Surrogate-model predictions

ML-predicted HSE06 gives B(In)–Coᵢ in ZB InP an association energy (energy cost of separating the pair) for E_F at the CBM of 0.22 eV.

ML-predicted HSE06 predicts that Hf(Y)–Clᵢ in cubic Y₂O₃ in Ia3̄, No. 206 has an association energy (energy cost of separating the pair) for neutral defects of 3.04 eV.

estimated HSE06 predicts that Hf(Al)–Mo(Al) in alpha-Al₂O₃ has an association energy (energy cost of separating the pair) for (Hf(Al)-Mo(Al))²⁺ formed from Hf(Al)⁺ + Mo(Al)⁺ of -0.2 eV.

ML-predicted HSE06 predicts that B(Ga)–Re(Ga) in zinc-blende GaAs in F4̄3m, No. 216 has an association energy (energy cost of separating the pair) for (B(Ga)-Re(Ga))⁺ formed from B(Ga)⁰ + Re(Ga)⁺ of 0.02 eV.

ML-HSE06 predicts that Zn(C)–V(C) in cubic diamond (C) has an association energy (energy cost of separating the pair) for E_F at the VBM of 6.46 eV.

ML-estimated HSE06 predicts that the Zn self-interstitial complexed with a B atom occupying a Zn lattice site in zincite (ZnO) has an association energy (energy cost of separating the pair) for neutral defects of 0.89 eV.

surrogate HSE06 gives C(S)–Oᵢ in 2H-MoS₂ in P6₃/mmc, No. 194 an association energy (energy cost of separating the pair) for E_F at midgap of 0.91 eV.

ML-estimated HSE06 gives Be(Ga)–Cd(Ga) in zinc-blende GaP in F4̄3m, No. 216 an association energy (energy cost of separating the pair) for (Be(Ga)-Cd(Ga))²⁻ formed from Be(Ga)⁻ + Cd(Ga)⁻ of -0.29 eV.

ML-predicted HSE06 gives Cd(Ga)–Hf(Ga) in alpha-GaN an association energy (energy cost of separating the pair) for (Cd(Ga)-Hf(Ga))⁺ formed from Cd(Ga)⁰ + Hf(Ga)⁺ of 0.17 eV.

estimated HSE06 gives Y(Si)–Naᵢ in low quartz (SiO₂) an association energy (energy cost of separating the pair) for (Y(Si)-Naᵢ)⁰ formed from Y(Si)⁻ + Naᵢ⁺ of 1.41 eV.

surrogate HSE06 gives Ga(Hf)–Fᵢ in tetragonal HfSiO₄ in I4₁/amd, No. 141 an association energy (energy cost of separating the pair) for (Ga(Hf)-Fᵢ)⁻ formed from Ga(Hf)⁻ + Fᵢ⁰ of 0.6 eV.

ML-predicted HSE06 predicts that Fe(Si)–P(Si) in Si-I has an association energy (energy cost of separating the pair) for (Fe(Si)-P(Si))⁺ formed from Fe(Si)⁰ + P(Si)⁺ of 0.36 eV.

surrogate HSE06 gives In(Be)–Niᵢ in alpha-BeO an association energy (energy cost of separating the pair) for (In(Be)-Niᵢ)²⁻ formed from In(Be)⁻ + Niᵢ⁻ of 1.05 eV.

ML-estimated HSE06 gives Si(In)–Y(In) in bixbyite In₂O₃ in Ia3̄, No. 206 an association energy (energy cost of separating the pair) for neutral defects of 0.19 eV.

ML-HSE06 gives vanadium (V, which isn't a vacancy) on Si's site next to Y on Si's site in 4H-SiC in P63mc an association energy (energy cost of separating the pair) for (vanadium(Si)-Y(Si))²⁻ formed from vanadium(Si)⁻ + Y(Si)⁻ of -0.39 eV.

ML-HSE06 gives N on Si's site next to Te on O's site in Si2N2O in Cmc21 an association energy (energy cost of separating the pair) for E_F at midgap of 2.73 eV.